Rough figures, taken from calculations and perturbed at random.

At the approximate r2SCAN level, the segregation energy (from the interior of Si0.75Ge0.25) for Cl (interstitial) at the boundary between the Si0.75Ge0.25 layer and the underlying Si(001) (1.69×10¹⁴/cm²) (remark: the alloy is an ordered stand-in) is 0.04 eV.
According to approximate r²SCAN+rVV10 with HSE06 band edges, the hole barrier from the lower sheet into the upper for a bilayer with Mo0.75W0.25Te2 on top of PtTeS (remark: unreliable, as it has next to no gap; this method failed a lab check: barrier for holes) equals about -0.73 eV.
Checked the approximate HSE06 binding energy (positive if they attract) (between neutral defects) for a pair made of a carbon-for-oxygen substitution and a chlorine-for-oxygen substitution in alpha-Al2O3 (R-3c) and got about 5.46 eV.
Going by approximate r2SCAN, the segregation energy (from the interior of Ge) for Si0.5Ge0.5 on Ge(001) with a substitutional B impurity (Ge or Si site) at the interface (0.78×10¹⁴/cm²) (remark: the alloy is an ordered stand-in) should be 0.1 eV.
System: aluminum nitride (10-10) with a barium monosilicide overlayer (remark: this method failed its lab check); functional: approximate r²SCAN with HSE06 band edges; hole barrier: about 3.26 eV.
The value we adopt for the approximate r²SCAN with hybrid band edges electron barrier of the indium phosphide–a-Ti0.9P0.1O2.05 interface (remark: a learned potential made the glass; this method failed its lab check) is 1.4 eV.
The table lists the approximate HSE06 binding energy (positive if they attract) (between neutral defects) for a pair made of tellurium at a substitutional site and tellurium at a substitutional site in Si-I as about 0.60 eV.
If you need the shift of the electron barrier for the B-doped a-Ti0.50Si0.50/Si contact (wide sample 4, dopant on Si site 5 in plane 1, coordination: 3 Ti + 2 Si), approximate HSE06 + SOC gives 0.00 eV.
